Estimates, from a fitted model

Columns: ML-estimated thermal conductivity [W/(m K)]; ML-estimated Debye characteristic temperature [kelvins]; ML-estimated highest phonon frequency [cm⁻¹]; ML-estimated enthalpy of formation [eV/at.]
Gd<sub>2</sub>Ni<sub>2</sub>O<sub>13</sub>Te<sub>4</sub>, 1.7, 320, 770, -1.85
Cs<sub>3</sub>Bi<sub>2</sub>Br<sub>8.3</sub>I<sub>0.7</sub>, 0.21, 120, 190, -1.33
Zr0.71Ti0.29CoSb, 12, 390, 270, -0.75
KSbTe<sub>2</sub>, 0.80, 160, 160, -0.56
Bi<sub>4</sub>Cs<sub>4</sub>Zr<sub>3</sub>, 1.1, 110, 210, -0.49
AgCl<sub>6</sub>Cr<sub>2</sub>CsI<sub>2</sub>, 0.48, 150, 360, -1.26
AsHo<sub>3</sub>P<sub>4</sub>Re<sub>3</sub>Te<sub>3</sub>, 2.1, 260, 420, -0.84
Zr<sub>0.81</sub>Ti<sub>0.19</sub>CoSb, 11, 390, 270, -0.76
Li<sub>0.91</sub>Ag<sub>0.09</sub>InSe<sub>2</sub>, 2.5, 210, 340, -0.92
YCuSO, 2.5, 350, 540, -2.31
Ge<sub>2</sub>Mg, 11, 300, 270, -0.12
CaF<sub>3</sub>Li, 3.8, 550, 430, -3.82
Mn<sub>0.97</sub>Fe<sub>0.02</sub>Mg<sub>0.005</sub>C<sub>0.96</sub>N<sub>0.04</sub>O<sub>3</sub>, 4.4, 500, 1500, -1.80
AgCsS, 0.61, 130, 270, -0.83
SrSe3, 1.2, 220, 240, -1.15
BiCu<sub>3</sub>Te<sub>3</sub>, 0.68, 160, 180, -0.17
SeZr, 6.3, 350, 220, -1.45
Zr0.6Ti0.4CoSb, 12, 400, 270, -0.72
O<sub>7</sub>Sn<sub>2</sub>V<sub>2</sub>, 6.0, 540, 760, -2.22
LiBiTe2, 0.70, 170, 200, -0.54
Immm Ca2SO3, 3.6, 460, 840, -2.66
P2<sub>1</sub>2<sub>1</sub>2<sub>1</sub> N<sub>4</sub>O<sub>13</sub>Se<sub>4</sub>Sn, 1.7, 230, 1200, -0.57
V1.1Se0.52Te1.48, 2.8, 180, 280, -0.52
Fm-3m Cs<sub>2</sub>Pt<sub>0.25</sub>Sn<sub>0.75</sub>Br<sub>6</sub>, 0.44, 110, 220, -1.40
Cd3Ge2S6, 1.5, 230, 380, -0.62
Sr4LuB3O10, 1.7, 400, 1300, -3.24
Im-3 FeP<sub>3</sub>, 18, 650, 510, -0.41
Cr<sub>2</sub>H<sub>8</sub>O<sub>7</sub>Ta<sub>2</sub>, 3.3, 410, 2400, -1.40
Ag<sub>5</sub>CsS<sub>3</sub>, 0.23, 160, 290, -0.39
BiS0.63Se0.37I, 0.60, 130, 270, -0.39
Na0.27Cu0.18Ag0.5InTe2, 0.72, 160, 200, -0.40
Ge0.87Al0.13, 21, 340, 350, 0.00